Surrogate-model predictions

Q: What does ML-HSE06 give for the Sn_Hf-V_Hf complex in polar orthorhombic HfO2 [Pca21] (remark: shallow levels aren't counted)?
A: The (-4/-6) level measured from the valence band maximum is 5.18 eV.